formula	method	remark	CBO (In0.3125Al0.6875As0.5625Sb0.4375 relative to Hg0.1875Cd0.8125S) [eV]
Cd0.8125Hg0.1875S/In0.3125Al0.6875As0.5625Sb0.4375 interface, strained to Zn0.625Cd0.375Se (001)	ML-HSE06 + SOC	this method failed a lab check	1.14